Machine-learning estimates (not simulated directly):

Formula & Space group & Method & Remark & Predicted E$_{onset}$ − E$_{g}$ [eV] \\
\hline
CoIrF₆ & R3̄, no. 148 & ML-r²SCAN+U shifted to the HSE06 gap & - & 0.052 \\
Bi$_{4}$As$_{2}$O$_{11}$ & P1 & ML-r²SCAN shifted to the HSE06 gap & - & 0.235 \\
Nd$_{3}$SiSnSe$_{7}$ & P6$_{3}$ & ML-r²SCAN+rVV10 shifted to the HSE06 gap & 4f levels left out & 0.377 \\
RaCrF$_{5}$ & C2/c & ML-r²SCAN+U shifted to the HSE06 gap & - & 1.148 \\
P$_{3}$H$_{21}$C$_{20}$O$_{3}$ & P-1 & ML-r²SCAN+rVV10 shifted to the HSE06 gap & - & 0.052 \\
Cs$_{2}$Cu(CO$_{3}$)$_{2}$ & C2/m & ML-r²SCAN shifted to the HSE06 gap & - & 0.084 \\
FeMn$_{2}$InO$_{6}$ & R3 & ML-r²SCAN+U shifted to the HSE06 gap & - & 0.206 \\
TlSbWO$_{6}$ & Imma & ML-r²SCAN+U shifted to the HSE06 gap & - & 0.304 \\